Crystal; Symmetry; System; Functional; Remark; Result
LuAc3Ca4O10; P1; -; ML-r²SCAN; -; static dielectric constant 23.7
FrScGeCl6; P312; -; ML-r2SCAN+rVV10; -; hole mass 18.2 m_e
Ca2ZrTiGe2S10; P-1; (110) surface, from the bulk band edges; ML-r²SCAN; -; ionization potential 6.42 eV
TaS2/ZnO(000-1) stack; -; -; ML-r²SCAN; -; interface energy 0.22 J/m²
Zn(0001) on CaWO4(112) (scheelite structure); -; -; ML-r2SCAN+rVV10; this method failed a lab check; work of separation 0.41 J/m²
1L PtS2 on an Y(0001) electrode; -; -; ML-r2SCAN+rVV10 with HSE06 band edges; this method failed a lab check; electron barrier 1.57 eV
Y6TeAs2Pt3; Pmc21; -; ML-r²SCAN; -; formation energy -1.45 eV per atom
CePaTe4; Imm2; -; ML-r2SCAN+rVV10; -; formation energy -1.28 eV per atom
amorphous Ni72P20Zr8; -; -; ML-r²SCAN; a learned potential made the glass; formation energy -0.43 eV/atom
AlMo7O12; R-3; -; ML-r2SCAN+U; -; predicted band gap 2.63 eV
CsKBa2Co2O6; P2/c; -; ML-r2SCAN+U; -; predicted band gap 1.90 eV
ZrCoCuAl2; I-4m2; -; ML-r²SCAN; -; predicted band gap 0.00 eV